The numbers that follow are not calculations or measurements: all are machine-learned estimates of what the specified method would give. Some random noise has been added.

In surrogate HSE06, the binding energy (neutral pair from neutral constituents, positive = bound) associated with the complex formed by N at an interstitial site and substitutional Al in Si (silicon) is 1.2 eV.
Within surrogate HSE06, the binding energy for neutral defects (positive means attraction) for Ge-site Be complexed with a Cu interstitial defect in zinc-blende SiGe (an ordered alloy) comes to 1.4 eV.
For the RuAl (110)/YAlO3 (100) (orthorhombic perovskite structure) boundary decorated with 5.3e14 atoms/cm² of Mn (remark: not checked against measurements), the surrogate r2SCAN relaxed work of adhesion is about 1.3 J m⁻².
Property: work of separation; system: Pb (111) bonded to HfGeO4 (112) (scheelite structure) with N at a dose of 4.7e14 cm^-2 in between (remark: this method failed a lab check: a work of adhesion's change between two substrates); surrogate r2SCAN+rVV10 value: 0.5 J m⁻².
For the dopant segregation energy of an interface between ScGe and Ge (111) containing substitutional N on the Ge site (remark: an idealized interface), surrogate r2SCAN yields -2.75 eV.
Applied to Ta at an interstitial site where TaGe2 meets Si (001) (remark: an idealized interface), surrogate r2SCAN gives the dopant segregation energy (best interface site relative to the semiconductor interior, negative if the interface is preferred) as -1.6 eV.
Question: For the Ru_i-S_i complex in diamond cubic elemental silicon (Fd-3m, cubic), what is the binding energy (positive if they attract) (between neutral defects) in surrogate HSE06? Answer: about 0.36 eV.
This section concerns the complex formed by Mn incorporated on the Zr sublattice and an O vacancy in zircon-type ZrSiO4, whose pairing energy (neutral defects, positive = bound) in surrogate HSE06 is 3.9 eV.
Modelling the Ge2B2V cluster in Si with surrogate HSE06, one finds that the total neutral-cluster binding energy is about 2.5 eV.
If surrogate r2SCAN is used for Sc on SiGe (001) with the Pd interstitial at the interface (remark: an idealized interface), the resulting segregation energy is -1.2 eV.
Going by surrogate HSE06, the binding energy (positive if they attract) (between neutral defects) for a S–O defect pair (S_i–O_N) in beta-silicon nitride should be 3.15 eV.
